# ML estimates for materials that may not exist (not calculations)

ML-r2SCAN run on Ca3Y on amorphous HfO2 (remark: a learned potential made the glass; this method failed a lab check) finished: effective work function = 3.2 eV
ML-r2SCAN run on SrCa2SnTe2S2 in Cm, monoclinic finished: shear modulus = 24 GPa
ML-r2SCAN run on molybdenum containing dissolved palladium at 550 kelvin finished: free energy of segregation to grain boundaries = -1.2 eV
ML-r²SCAN+rVV10 run on In2Ga4O9 in P-4n2, tetragonal finished: bulk modulus = 192 GPa
ML-r²SCAN+rVV10 run on tetragonal Mn3Ga(112)/orthorhombic Ca2Ga2O5(010) interface (remark: this method failed a lab check) finished: work of separation = 1.7 J/m²
ML-r2SCAN run on Zr3TcNi12Os2 in R-3, rhombohedral finished: shear modulus = 92 GPa
ML-r2SCAN run on LaCu2 in contact with gallium arsenide (110) finished: interface energy = -1.1 J/m²
ML-r2SCAN run on SiNi12Sn2Ge in Pm, monoclinic finished: plasma frequency = 2.8 eV
ML-r²SCAN with HSE06 band edges run on Mo3Os in contact with silicon(001), with Ca segregated at the interface (remark: this method failed a lab check) finished: electron barrier = 0.4 eV
ML-r2SCAN run on Fe2Cu3 in P63/mmc, hexagonal, (10-10)-oriented surface finished: adsorption energy of NH3 by r2SCAN = -0.9 eV
ML-r²SCAN+rVV10 with HSE06 band edges run on hexagonal praseodymium(0001) on rhombohedral MgPSe3(0001) (remark: this method failed a lab check; 4f levels left out) finished: electron barrier = 1.3 eV
ML-r2SCAN run on NbNi2Ir in Cmcm, orthorhombic finished: predicted band gap = 0.0 eV
ML-HSE06 run on Pb3TiNb4O12N4 in Cm (remark: without LO-TO splitting) finished: top optical phonon = 1095 cm⁻¹
an ML model of the study of a defect (r²SCAN+rVV10, against HSE06's band edges) run on ScInSe2 in R-3m, rhombohedral, As substituting for Se (remark: further charges may be stable) finished: defect's formation energy in mid-gap, under the growth that favours it = 0.1 eV
ML-r2SCAN run on CuAl7 in Fm-3m, cubic finished: energy of formation = 0.0 eV per atom
ML-r²SCAN+rVV10 with HSE06 band edges run on trigonal lanthanum oxide (01-11)/cubic MgSe2(110) heterojunction finished: valence offset (film less substrate) = -1.3 eV